Estimates, from a fitted model

Columns: ML-estimated highest phonon frequency [cm⁻¹]; ML-estimated Youngs modulus [GPa]; ML-estimated incompressibility [GPa]; ML-estimated linear thermal expansion coefficient [10⁻⁶/K]; ML-estimated heat of formation [eV/at.]
CaGa₂N₄Sr₂: 679 150 103 10 -0.88
CeAuC₂ (P6̄m2, hexagonal): 1276 120 108 10 -0.21
K₃V₂BiO₈: 913 49 40.1 23 -2.22
Rb₃Mg₂Br₉: 260 18 14.6 37 -1.75
ZnTe2Cl: 241 32 25.2 21 -0.58
LiTaBi₃As₃F₃₀: 789 29 20.2 22 -2.46
Pb₀.₉₇Cu₀.₀₃O: 454 43 26.6 18 -1.12
CoHfCl₆: 358 26 14.1 23 -1.70
Sr2V0.148Fe0.592Ni0.25Te0.9O6: 779 160 146 10 -2.37
C₃O: 2205 43 27.3 19 -0.16
PtSn₃.₈₈Ge₀.₁₂: 162 90 80 16 -0.32
Na₂Mn(WO₄)₂: 902 90 83 14 -2.28
GdZnPd: 185 74 85 15 -0.72
Li₄CdP₂ (R3̄m, rhombohedral): 435 66 39.2 19 -0.66
Cs2CoSe2: 267 21 18.7 26 -1.03
La2Se0.03S2.97 (Pnma): 308 90 74 13 -2.46
Cu₀.₉₉Au₀.₀₁AlCl₄: 477 22 15.9 20 -1.49
Bi₂CoF₁₂: 602 36 23.9 24 -2.00
NiPtO₂: 680 190 221 7.3 -0.89
Sr2Fe0.33Ni0.67Te0.91O6: 751 140 143 11 -2.30
La₂CdPdO₆: 626 130 146 11 -2.39
Ni₀.₉₁Co₀.₀₉S₂: 462 130 87 13 -0.43
CsGdI₄: 146 16 12.2 29 -1.67
MoRh₂B: 522 300 273 8 -0.32
Na₀.₉FeAs₀.₈Si₀.₂: 394 70 53 23 -0.37
K5Sb2Br3F26: 625 19 15.6 39 -2.00
Cs₂WO₂Cl₄: 934 14 11.4 37 -1.93
Nd₂Sb₆Co₃O₁₅: 729 79 66 12 -1.89
Eu₆Hf₃Si₅O₁₄: 723 160 113 10 -3.05
P0.2Ge0.8: 363 90 56 9 -0.01
CaIr₀.₃₃Rh₀.₆₇O₃ (Cmcm, orthorhombic): 685 180 160 10 -1.96
TaIrSe4: 270 68 51 11 -0.65